Surrogate-model predictions

compound, theory, remark, work of separation [J/m²]
P4/mmm TaRu(101) on R-3m RbNdO2(10-14), surrogate r²SCAN+rVV10, this method failed a lab check: work of separation, 1.24
Fm-3m CoSi2(111) on I4/mmm Mn2Au(001), surrogate r²SCAN+rVV10, -, 3.33
CuPN2 (101) (I-42d)/FeGa3 (001) (P42/mnm) interface, surrogate r²SCAN+rVV10, -, 2.46
Co (0001) in contact with MoN-terminated δ-MoN-type MoN (11−20), surrogate r²SCAN+rVV10, "this method has passed no lab check, and failed one on pairs that react", 3.54
K (110) in contact with calcite-type MgCO3 (10−14), surrogate r²SCAN+rVV10, this method failed a lab check: a work of adhesion's change between two substrates, 0.53
Ru (0001) (P63/mmc)/CaMg2Bi2 (10-11) (P-3m1) interface, surrogate r²SCAN+rVV10, this method failed a lab check: work of separation, 1.67
Pt2Si (101) (I4/mmm)/Ru5Si3 (110) (Pbam) interface, surrogate r²SCAN+rVV10, -, 3.41
BaNbO3 (100) (Pm-3m)/ScPd3 (100) (Pm-3m) interface, surrogate r²SCAN+rVV10, -, 2.5
Sr (0001) (P63/mmc)/RuAl (110) (Pm-3m) interface, surrogate r²SCAN+rVV10, -, 2.21
Th3P4 (110) (I-43d)/TiCoSb (110) (F-43m) interface, surrogate r²SCAN+rVV10, -, 2.4
Pd13Te3 (100) (Fd-3m)/NiF2 (100) (P42/mnm) interface, surrogate r²SCAN+rVV10, this method failed a lab check: work of separation, 0.75
FeAl3Si2 (001) (Pbcn)/Si (100) (Fd-3m) interface, surrogate r²SCAN+rVV10, this method failed a lab check: work of separation, 2.28
Ce(001) on NaTaO3(001) (orthorhombic perovskite structure), surrogate r²SCAN+rVV10, this method failed a lab check: a work of adhesion's change between two substrates, 1.73
P6/mmm NbAu2(10-10) on Pna21 BeSiN2(100), surrogate r²SCAN+rVV10, this method failed a lab check: work of separation, 3.99
CuPd (110) in contact with TiSi-terminated Mn5Si3-type Ti5Si3 (0001), surrogate r²SCAN+rVV10, "this method has passed no lab check, and failed one on pairs that react", 3.79
TiW (110) (Fd-3m) [bcc (110)]/Ga2Se3 (010) (Cc) interface, surrogate r²SCAN+rVV10, this method failed a lab check: work of separation, 2.4
R-3m PtCoO2(01-12) on Pm-3m LuPd(100), surrogate r²SCAN+rVV10, -, 3.95
Cmcm Pd3S(111) on P-6m2 NbN(10-11), surrogate r²SCAN+rVV10, -, 3.66
PrHg (111) (Pm-3m)/K2MgH4 (001) (I4/mmm) interface, surrogate r²SCAN+rVV10, this method failed a lab check: work of separation, 0.52
Ni3Se2 (10-11) (R32)/ScAl3 (111) (Pm-3m) interface, surrogate r²SCAN+rVV10, -, 1.86
Fm-3m TaC(100) on P4/mmm NbIr(110), surrogate r²SCAN+rVV10, -, 3.47
Pm-3n Nb3Ge(111) on Pm-3n Nb3Sn(100), surrogate r²SCAN+rVV10, -, 4.08
PdCu3 (100) (Pm-3m)/LaMg3 (100) (Fm-3m) interface, surrogate r²SCAN+rVV10, -, 2.87
AlTi4N3 (0001) (P63/mmc)/Bi2O2Te (112) (I4/mmm) interface, surrogate r²SCAN+rVV10, this method failed a lab check: work of separation, 4.32
Ni (100) (Fm-3m)/Co (10-10) (P63/mmc) interface, surrogate r²SCAN+rVV10, -, 4.5
YGa2 (10-11) (P6/mmm)/KErTe2 (0001) (R-3m) interface, surrogate r²SCAN+rVV10, this method failed a lab check: work of separation, 0.33
Ca3BiN (110) (Pm-3m)/Sc2Te3 (001) (Fddd) interface, surrogate r²SCAN+rVV10, -, 0.84
W(110) on Ti2N(101) (anti-rutile structure), surrogate r²SCAN+rVV10, "this method has passed no lab check, and failed one on pairs that react", 3.72
TlF (100) (Pbcm)/Ba4As2O (001) (I4/mmm) interface, surrogate r²SCAN+rVV10, -, 0.46
Pm-3m ThRh3(111) on Fm-3m LaS(100), surrogate r²SCAN+rVV10, -, 2.18
MnIr (112) (P4/mmm)/BaMg2As2 (0001) (P-3m1) interface, surrogate r²SCAN+rVV10, this method failed a lab check: work of separation, 2.27
Ar (100) (Fm-3m)/Sr4As2O (001) (I4/mmm) interface, surrogate r²SCAN+rVV10, -, 0.11